ML estimates for materials that may not exist (not first-principles results)

According to ML-r²SCAN, orthorhombic Sc5Al3Fe2Ge15O45 (Imm2, no. 44) has a r2SCAN electronic dielectric constant of 4.0.
At the ML-r2SCANh level, triclinic ThTiZn3Cd3O10 (P-1, no. 2) shows a high-frequency dielectric constant ε∞ of 4.3.
At the ML-r²SCAN level, monoclinic Dy2CuGe2O8 (Cm, no. 8) shows a r2SCAN electronic dielectric constant of 3.7.
At the ML-HSE level, triclinic Cs3Al3OSe5 (P-1, no. 2) shows a high-frequency dielectric constant ε∞ of 3.5.
At the ML-r²SCAN level, tetragonal Ca2HgZnSe4 (I-42m, no. 121) shows a r2SCAN electronic dielectric constant of 5.6.
According to ML-r²SCAN, rhombohedral Na12BiNb3O16 (R3m, no. 160) has a high-frequency dielectric constant ε∞ of 3.3.
According to ML-r²SCAN, triclinic Sc4Ta2Te3O17 (P-1, no. 2) has a r2SCAN electronic dielectric constant of 4.7.
At the ML-HSE level, hexagonal Sr3(BO3)(AsO4) (P63mc, no. 186) shows a high-frequency dielectric constant ε∞ of 2.8.
According to ML-r2SCAN and r2SCAN+rVV10, triclinic Ta6Nb2Te15O5 (P-1, no. 2) has a high-frequency dielectric constant ε∞ of 13.
At the ML-r²SCAN level, triclinic Na2BaTiO4 (P-1, no. 2) shows a high-frequency dielectric constant ε∞ of 3.1.
According to ML-r²SCAN, orthorhombic La3ScO6 (Cmc21, no. 36) has a high-frequency dielectric constant ε∞ of 4.1.
According to ML-HSE, tavorite iron(III) sulfate fluoride (C2/c, no. 15) has a high-frequency dielectric constant ε∞ of 3.2.
According to ML-r²SCAN, monoclinic MgTl3SiP5 (P21, no. 4) has a r2SCAN electronic dielectric constant of 12.
At the ML-HSE level, orthorhombic Y2OS2 (Pnma, no. 62) shows a high-frequency dielectric constant ε∞ of 5.3.
At the ML-r²SCAN level, monoclinic CsGaSe2 (C2/c, no. 15) shows a r2SCAN electronic dielectric constant of 4.2.
According to ML-r2SCAN and HSE06, triclinic barium hydride bromide (BaHBr) (P1, no. 1) has a high-frequency dielectric constant ε∞ of 3.5.
According to ML-HSE, monoclinic CaAu2GeSe2S2 (C2, no. 5) has a high-frequency dielectric constant ε∞ of 6.4.
According to ML-r²SCAN, rhombohedral TaGa2Se2S2N (R3m, no. 160) has a high-frequency dielectric constant ε∞ of 8.
At the ML-HSE level, Mn3Ga2Si3O12 garnet shows a high-frequency dielectric constant ε∞ of 3.3.
According to ML-HSE, monoclinic AuAs2O6 (C2/c, no. 15) has a high-frequency dielectric constant ε∞ of 3.5.
According to ML-HSE, rhombohedral Na2Cd3F8 (R-3m, no. 166) has a high-frequency dielectric constant ε∞ of 2.1.
According to ML-HSE, tetragonal MgCdGe2As4 (I-4, no. 82) has a high-frequency dielectric constant ε∞ of 11.
According to ML-r²SCAN, tetragonal Ba3O4 (P42/mbc, no. 135) has a r2SCAN electronic dielectric constant of 3.8.
According to ML-r2SCAN and r2SCAN+rVV10, rhombohedral Ba3B7SbO15 (R32, no. 155) has a high-frequency dielectric constant ε∞ of 3.0.